ML estimates for possibly hypothetical materials

- 1T-TaSe2/1L Bi2Te3 junction: ML-r2SCAN+rVV10 with HSE06 band edges (remark: this method failed a lab check) φBn -0.08 eV
- Td-WTe2/1L PdSe2 junction: ML-r2SCAN+rVV10 with HSE06 band edges (remark: this method failed a lab check) φBn 1.09 eV
- monolayer BiOCl on Ti(10-10): ML-r2SCAN+rVV10 with HSE06 band edges (remark: this method failed a lab check) φBn 0.38 eV
- Tl(10-10)/1L SnS junction: ML-r2SCAN+rVV10 with HSE06 band edges (remark: this method failed a lab check) φBn 0.66 eV
- WSi2(110)/1L Bi2Se3 junction: ML-r2SCAN+rVV10 with HSE06 band edges (remark: this method failed a lab check) φBn -0.74 eV
- TiN(100)/1L PtSe2 junction: ML-r2SCAN+rVV10 with HSE06 band edges (remark: this method failed a lab check) φBn 0.49 eV
- Ag(100)/1L InSe junction: ML-r2SCAN+rVV10 with HSE06 band edges (remark: this method failed a lab check) φBn 0.12 eV
- Cu(100)/1L PbI2 junction: ML-r2SCAN+rVV10 with HSE06 band edges (remark: this method failed a lab check) φBn -0.16 eV
- Sb(01-12)/1L α-In2Se3 (tetrahedral In down) junction: ML-r2SCAN+rVV10 with HSE06 band edges (remark: this method failed a lab check) φBn 0.35 eV
- Re(10-10)/1L α-In2Se3 (tetrahedral In down) junction: ML-r2SCAN+rVV10 with HSE06 band edges (remark: this method failed a lab check) φBn 0.29 eV
- Ni(111)/1L WSi2N4 junction: ML-r2SCAN+rVV10 with HSE06 band edges (remark: this method failed a lab check) φBn 0.78 eV
- VN(100)/1L GaTe junction: ML-r2SCAN+rVV10 with HSE06 band edges (remark: this method failed a lab check) φBn 0.41 eV
- Mg(0001)/1L PdS2 junction: ML-r2SCAN+rVV10 with HSE06 band edges (remark: this method failed a lab check) φBn 0.75 eV
- Sn(100)/1L HfSe2 junction: ML-r2SCAN+rVV10 with HSE06 band edges (remark: this method failed a lab check) φBn 0.23 eV
- NbN(100)/1L PtS2 junction: ML-r2SCAN+rVV10 with HSE06 band edges (remark: this method failed a lab check) φBn 0.89 eV
- Mg(10-10)/1L SnSe2 junction: ML-r2SCAN+rVV10 with HSE06 band edges (remark: this method failed a lab check) φBn 0.04 eV
- monolayer SnSe on HfSiS: ML-r2SCAN+rVV10 with HSE06 band edges (remark: this method failed a lab check) φBn 1.30 eV
- Ta(110)/1L MoS2 junction: ML-r2SCAN+rVV10 with HSE06 band edges (remark: this method failed a lab check) φBn 0.88 eV
- monolayer PtS2 on Rh(110): ML-r2SCAN+rVV10 with HSE06 band edges (remark: this method failed a lab check) φBn 1.26 eV
- NbS2/1L ZrS2 junction: ML-r2SCAN+rVV10 with HSE06 band edges (remark: this method failed a lab check) φBn 1.13 eV
- monolayer arsenene on Pd(110): ML-r2SCAN+rVV10 with HSE06 band edges (remark: this method failed a lab check) φBn 0.98 eV
- Mo(111)/1L GaS junction: ML-r2SCAN+rVV10 with HSE06 band edges (remark: this method failed a lab check) φBn 1.00 eV
- ZrC(100)/1L PtS2 junction: ML-r2SCAN+rVV10 with HSE06 band edges (remark: this method failed a lab check) φBn 0.60 eV
- monolayer BiOCl on MoSi2(110): ML-r2SCAN+rVV10 with HSE06 band edges (remark: this method failed a lab check) φBn -0.45 eV